Within ML-DFT (r2SCAN), TlCuSnS3 (I-4m2) is found to have a maximum polar-mode LO frequency ωLO of 344 cm⁻¹.